Estimated by a model fitted to DFT

| Formula | Method | Remark | Ideal work of separation [J m⁻²] |
|---|---|---|---|
| Al4CO4 (110) covered by Ti6O (0001) | ML-predicted r2SCAN+rVV10 | this method failed a lab check: work of separation | 2.17 |
| Fm-3m Ni(100) on Pnma Sr3SiO(010) | ML-predicted r2SCAN+rVV10 | this method failed a lab check: work of separation | 1.53 |
| CaWO4 (001) covered by WN (10-12) | ML-predicted r2SCAN+rVV10 | this method failed a lab check: work of separation | 1.66 |
| P63/mcm Y5Si3(10-10) on Fm-3m ZrO2(110) | ML-predicted r2SCAN+rVV10 | this method failed a lab check: work of separation | 2.79 |